Values estimated by a neural network for real and hypothetical materials (not first-principles results).

Within ML-DFT (r2SCAN), Gd3Al9Ni6Bi2Pd8 (space group I4/mmm) is found to have a plasma frequency of 3.63 eV. Within ML-DFT (r2SCAN), Hf3SnN (space group Cmcm, #63) is found to have a plasma frequency of 3.58 eV. Within ML-DFT (r2SCAN), Co3Ni (space group P6_3/mmc, #194) is found to have a plasma frequency of 6.42 eV. Ba4Ag3Au (space group Pm, #6) was studied in ML-DFT (r2SCAN), where its plasma frequency equals 2.61 eV. Within ML-r²SCAN+U, Sr3Ni2O6 (space group I4/mmm) is found to have a plasma frequency of 1.84 eV. NiZr6N4 (space group Cmcm, #63) was studied in ML-r²SCAN, from the Fermi surface, where its mean plasma frequency equals 3.18 eV. Ni3FeS4 (space group I4/mmm, #139) was studied in ML-DFT (r2SCAN), where its plasma frequency equals 2.51 eV. Within ML-DFT (r2SCAN), TiNbGa7Sn14Bi9 (space group I-42d, #122) is found to have a plasma frequency of 1.22 eV.